Rough figures, taken from calculations and perturbed at random

[approximate HSE06] alpha-quartz GeO2 (P3121), Hf on Ge's site next to Hf on Ge's site: energy lowering upon pairing, Hf_Ge(0) + Hf_Ge(0) → Hf_Ge–Hf_Ge(0) = 0.04 eV
[approximate HSE06] zinc-blende ZnTe, nearest-neighbour configuration of an empty Te lattice site and the Cl-on-Te substitution (remark: the host may rearrange around Cl_Te–v_Te(+1); v_Te can rearrange into a lower defect): pair binding energy at total charge +1 = 0.27 eV